Wherever a method is named below, the value is a machine-learned estimate of what it would give, not a calculation or measurement. Some random noise has been added.

Q: What is the ML-predicted r2SCAN segregation energy (best interface site versus semiconductor bulk, negative values favour pile-up) for RhSi (FeSi type) on Si(110) with tantalum at an interstitial site at the interface (remark: an idealized interface)? A: -3.08 eV.
Property: segregation energy (minimum dopant energy over interface sites minus its energy within the semiconductor); system: the Pt_i defect at the Ge(111) face beneath a layer of Be (remark: an idealized interface); ML-predicted r2SCAN value: -0.7 eV.
The segregation energy obtained with ML-predicted r2SCAN for one nitrogen atom in an interstitial position at an interface site in the Sc/SiGe(110) stack (remark: an idealized interface) is about -2.3 eV.
Question: For a single platinum interstitial at the Si(110) face beneath a layer of Zr3Cu4Si2 (remark: an idealized interface), what is the interfacial segregation energy in ML-predicted r2SCAN? Answer: about -2.32 eV.
System: sulfur on a host lattice site at the interface between Mo3Si (A15) and Ge(100) (remark: an idealized interface); functional: ML-predicted r2SCAN; dopant segregation energy (best interface site relative to the semiconductor interior, negative if the interface is preferred): -2.4 eV.
Density functional theory with ML-predicted r2SCAN puts the best-site segregation energy (interface minus semiconductor interior) for interstitial chromium at the buried interface of Ca5Ge3 (relaxed from COD 1525750)-covered Si(100) (remark: an idealized interface) at -1.44 eV.
With ML-predicted r2SCAN, the solute segregation energy (energy with the dopant at its preferred interface site less that with it in the semiconductor) for one chromium atom in an interstitial position at the boundary between Si(111) and a film of RhGa (remark: an idealized interface) is -1.5 eV.
The interfacial dopant segregation energy for the zinc-on-Si substitution at the buried interface of Cu (fcc)-covered Si(100) (remark: an idealized interface), according to ML-predicted r2SCAN, is about -1.6 eV.
